Approximate values from a learned model

FrCaBr3 (space group #62), (210) surface plane | ML-r2SCAN+rVV10 | ionisation energy: 6.6 eV